Estimates for ideal, clean interfaces

R-3m LiCoO2(10-14) on Fm-3m AgCl(100) | surrogate r²SCAN+rVV10 | interface separation energy 0.77 J/m²
ScTe(10-10) [P63/mmc]/RbHoSe2(11-20) [R-3m] junction | surrogate r²SCAN+rVV10 (remark: this method failed a lab check: work of separation) | interface separation energy 0.52 J/m²
BaF2(111) (fluorite type) with an Ir(111) overlayer | surrogate r²SCAN+rVV10 (remark: this method failed a lab check: a work of adhesion's change between two substrates) | work of interfacial separation per unit area 0.59 J/m²
AgCoO2(0001) [P63/mmc]/CaPdF6(01-12) [R-3] junction | surrogate r²SCAN+rVV10 | interface separation energy 1.42 J/m²
Sc2C(01-11) [P-3m1]/Ni2B(211) [I4/mcm] junction | surrogate r²SCAN+rVV10 | interface separation energy 3.65 J/m²
ThTe(111) [Pm-3m]/NdMg2(111) [Fd-3m] junction | surrogate r²SCAN+rVV10 | interface separation energy 1.86 J/m²
TaN-terminated Ta2N(11−21) (ε-Fe2N type) with a Pt(111) overlayer | surrogate r²SCAN+rVV10 (remark: this method has passed no lab check, and failed one on pairs that react) | work of interfacial separation per unit area 5.04 J/m²
Fm-3m Rh(100) on P213 PtAl(110) | surrogate r²SCAN+rVV10 | interface separation energy 4.18 J/m²